To the reader: each result here is what a machine-learned model estimates the named functional would give, not a calculation or measurement. Some random noise has been added.

The table lists the ML-estimated r2SCAN interface segregation energy (referenced to the dopant inside the semiconductor, negative if the best interface site attracts it) for an extra Hf atom between lattice sites at the junction of Mo3Ga and Si(001) (remark: an idealized interface) as -2.7 eV.
The table lists the ML-estimated r2SCAN bulk-to-interface transfer energy (dopant energy at the best interface site minus that in the semiconductor) for the NiSb/SiGe(001) interface with N substituting for Si (remark: an idealized interface) as -1.5 eV.
Going by ML-estimated r2SCAN, the minimum segregation energy (interface minus semiconductor interior, at the most favourable site) for an interface between BaGe6 and Si(110) containing one S atom in place of a host Si atom (remark: an idealized interface) should be -1.6 eV.
Evaluating the best-site segregation energy for interstitial Pd at the LaRh2/Ge(110) interface (remark: an idealized interface) with ML-estimated r2SCAN gives -1.53 eV.
For the Cr3Si/Si(001) heterointerface hosting one Ge atom in place of a host Si atom (remark: an idealized interface), ML-estimated r2SCAN gives the segregation energy per atom (most stable interface position minus a position inside the semiconductor) as about 0.30 eV.
Checked the ML-estimated r2SCAN interface segregation energy (lowest-energy interface site minus semiconductor bulk site) for one Ga atom in place of a host Si atom at the junction of amorphous Y2O3 and Si(001) (remark: an idealized interface; a learned potential made the glass) and got 0.0 eV.
